Surrogate-model predictions

1. diamond (carbon), complex of a N substitutional and a vanadium substitutional: ML-estimated HSE (remark: shallow levels aren't counted) trap level E$_{t}$ − E$_{v}$ (2+/+) 0.69 eV
2. beta-Ga2O3 (C2/m), complex of As on the O sublattice and a single Cl atom replacing O at nearest-neighbour separation: surrogate HSE06 (remark: shallow levels aren't counted) thermodynamic charge transition level (+6/+4) from the valence band 0.79 eV
3. orthorhombic Si2N2O, La on Si's site next to N on O's site: ML-HSE06 defect-pair binding energy for La_Si(+1) + N_O(0) → La_Si–N_O(+1) 1.48 eV
4. β-Si3N4, Cr_int carrying total charge 0: ML-estimated HSE06 long-range migration barrier 0.35 eV
5. zinc-blende InP, nearest-neighbor pair of Se substituting for P and Ga replacing a P atom: surrogate HSE06 binding energy (positive if they attract) (between neutral defects) 0.92 eV
6. diamond-cubic Ge, O_Ge-P_Ge pair: estimated HSE06 binding energy (positive if they attract) (O_Ge(-2) + P_Ge(+1) → O_Ge–P_Ge(-1)) 1.41 eV
7. wurtzite GaN, Y at a Ga site next to a vacancy on the N site: surrogate HSE06 binding energy (positive if they attract) (between neutral defects) 0.85 eV
8. crystalline InGaZnO4, with Ga and Zn ordered in rows, Ga_O substitution next to In at a Zn site: ML-estimated HSE06 (remark: shallow levels aren't counted) +6/+4 thermodynamic level (from VBM) 0.53 eV
9. GaAs (F-43m), -2 state of C interstitial, zinc-blende: estimated HSE06 energy barrier for diffusion (excluding formation) 1.09 eV
10. diamond cubic Si (Fd-3m), nearest-neighbor pair of a Li interstitial and Zr replacing a Si atom: surrogate HSE06 binding energy with pair and constituents neutral 0.18 eV
11. monoclinic HfO2, complex of C substituting for Hf and the Li_i defect at nearest-neighbour separation: surrogate HSE06 binding energy (positive if they attract) (C_Hf(+3) + Li_i(+1) → C_Hf–Li_i(+4)) 0.55 eV
12. h-BN (P63/mmc), first-neighbour pair formed by C at a site normally held by N and Zn on the B sublattice: ML-estimated HSE06 binding energy (positive if they attract) (between neutral defects) 0.88 eV
13. 2H-WS2, 1NN complex of a single In atom replacing W with the Se-on-S substitution: ML-predicted HSE06 binding energy (positive if they attract) (In_W(-1) + Se_S(0) → In_W–Se_S(-1)) -0.06 eV
14. HfZrO4 (Pc), P on Zr's site next to W on Hf's site, an ordered alloy: ML-HSE06 binding energy of the complex formed via P_Zr(-3) + W_Hf(-1) → P_Zr–W_Hf(-4) 0.27 eV
15. theta-Al2O3, single Ta atom replacing Al and the Sc_Al substitutional defect side by side: ML-predicted HSE06 charge-neutral pair binding energy 0.37 eV
16. TiO2, Ba_Ti + V_Ti complex in charge state -6, rutile: ML-estimated HSE06 diffusion barrier 2.1 eV
17. tetragonal SrTiO3, Sn_Sr substitution next to Zn replacing a Ti atom: ML-HSE06 charge-conserving binding energy for Sn_Sr(+2) + Zn_Ti(-2) → Sn_Sr–Zn_Ti(0) 0.33 eV
18. 4H-SiC (P63mc), nearest-neighbor pair of an oxygen interstitial and a Te_Si substitution: estimated HSE06 binding energy (positive if they attract) (Fermi level at the conduction band's bottom) 0.82 eV
19. α-quartz SiO2, complex of Ge on the Si sublattice and Se occupying one O site at nearest-neighbour separation: ML-estimated HSE06 (remark: shallow levels aren't counted) +1/0 charge-state transition energy above the VBM 1.54 eV
20. cassiterite (SnO2), Al on Sn's site next to interstitial F: surrogate HSE06 fixed-charge binding energy for Al_Sn(0) + F_i(0) → Al_Sn–F_i(0) 0.98 eV
21. monoclinic ZrO2, interstitial Mn next to the O vacancy: estimated HSE06 binding energy (positive if they attract) (v_O(+2) + Mn_i(+3) → v_O–Mn_i(+5)) -0.63 eV
22. 2H-MoS2, Ti_Mo-Cl_i complex: ML-HSE06 binding energy (attraction positive) for Ti_Mo(-2) + Cl_i(+1) → Ti_Mo–Cl_i(-1) 1.53 eV
23. La2O3, Lu_La with a neighbouring V_La in charge state -3, hexagonal: ML-estimated r2SCAN rate-limiting migration barrier 1.9 eV
24. rock-salt MgO, Na at an interstitial site paired with interstitial Cu at nearest-neighbour distance: ML-predicted HSE06 (remark: shallow levels aren't counted) ε(+3/+2) above the valence band maximum 2 eV
25. alpha-SnO, Mo replacing a Sn atom next to an extra, interstitial H atom: ML-HSE06 charge-conserving binding energy for Mo_Sn(0) + H_i(+1) → Mo_Sn–H_i(+1) 0.29 eV
26. zinc-blende GaSb (F-43m), one F atom in place of a host Sb atom and an empty Ga lattice site on neighbouring sites: ML-estimated HSE06 (remark: shallow levels aren't counted) E(0/-1) − E_VBM 0.14 eV
27. AlN, interstitial Ge [+2], wurtzite: ML-estimated r2SCAN hopping barrier for long-range diffusion 1.24 eV